{"compound": "BaCo2(AsO4)2", "space_group": "P-3", "method": "ML-HSE06, on the structure from r²SCAN+U", "electronic permittivity in HSE06": 2.80}
{"compound": "PdSrCaF6", "space_group": "Aea2", "method": "ML-r2SCAN", "electronic permittivity": 2.49}
{"compound": "Y2NCl3", "space_group": "Ibam", "method": "ML-HSE06", "electronic permittivity": 3.72}
{"compound": "HfMgHo2O6", "space_group": "P2_1/c", "method": "ML-r²SCANh", "electronic permittivity": 3.87}
{"compound": "Y2GeFeO6", "space_group": "R-3", "method": "ML-r²SCAN+U and HSE06", "electronic permittivity": 4.09}
{"compound": "Al2TiO5", "space_group": "Pnma", "method": "ML-r2SCAN", "electronic permittivity": 3.98}
{"compound": "apatite-type Dy5Si3O12N", "method": "ML-HSE06", "electronic permittivity": 3.53}
{"compound": "Cs2SiSe4", "space_group": "C2/m", "method": "ML-HSE06", "electronic permittivity": 3.98}
{"compound": "GaSr3LiAs2S2", "space_group": "Pma2", "method": "ML-r²SCANh", "electronic permittivity": 6.25}
{"compound": "PtAg6Mg4Hf3F30", "space_group": "I-4", "method": "ML-r2SCAN", "electronic permittivity": 2.73}
{"compound": "NiLa2O4", "space_group": "Cmce", "method": "ML-HSE06", "electronic permittivity": 4.61}
{"compound": "HfCs4Se4", "space_group": "P-43n", "method": "ML-HSE06", "electronic permittivity": 3.43}
{"compound": "Mn2RbCl5", "space_group": "I4/mcm", "method": "ML-HSE06", "electronic permittivity": 2.96}
{"compound": "MgPSe2S", "space_group": "C2/m", "method": "ML-HSE06", "electronic permittivity": 5.35}
{"compound": "BiF3", "space_group": "R-3c", "method": "ML-HSE06", "electronic permittivity": 2.83}
{"compound": "Ta2BaO6", "space_group": "Pbam", "method": "ML-r²SCANh", "electronic permittivity": 4.30}
{"compound": "Ta6CaSr2N12", "space_group": "P3_1", "method": "ML-r2SCAN", "electronic permittivity by r2SCAN": 7.95}
{"compound": "CoBr2·2H2O", "space_group": "C2/m", "method": "ML-HSE06", "electronic permittivity": 3.13}
{"compound": "TiCeO4", "space_group": "P2_1/c", "method": "ML-r2SCAN", "electronic permittivity": 6.60}
{"compound": "Sr2SbN3", "space_group": "C2/m", "method": "ML-r2SCAN", "electronic permittivity by r2SCAN": 6.43}
{"compound": "H3OBF4", "space_group": "P-1", "method": "ML-r2SCAN", "electronic permittivity by r2SCAN": 1.90}
{"compound": "Ta5MgO12", "space_group": "I-4", "method": "ML-r²SCAN+U and HSE06", "electronic permittivity": 6.15}
{"compound": "AgY5S8", "space_group": "I-4", "method": "ML-HSE06", "electronic permittivity": 6.98}
{"compound": "Ir2CaSr7O12", "space_group": "R32", "method": "ML-PBEsol+U", "electronic permittivity": 5.82}
{"compound": "Ag2TaNbO6", "space_group": "C2/m", "method": "ML-HSE06", "electronic permittivity": 5.27}
{"compound": "YRbGeS4", "space_group": "P2_1", "method": "ML-r²SCAN and r²SCAN+rVV10", "electronic permittivity": 4.43}
{"compound": "NaYTeO5", "space_group": "P-1", "method": "ML-r2SCAN", "electronic permittivity by r2SCAN": 3.40}
{"compound": "Sr4MnTi3O12", "space_group": "R3m", "method": "ML-r²SCAN+U and HSE06", "electronic permittivity": 5.34}
{"compound": "Sn2AgNi2F12", "space_group": "P-3", "method": "ML-HSE06", "electronic permittivity": 2.42}
{"compound": "WFeYO6", "space_group": "P4_2nm", "method": "ML-HSE06", "electronic permittivity": 5.02}
{"compound": "CH5MnO4As", "space_group": "Pnma", "method": "ML-HSE06", "electronic permittivity": 2.67}
{"compound": "LaBiFe2O2Te2", "space_group": "P4mm", "method": "ML-r2SCAN", "electronic permittivity": 14.6}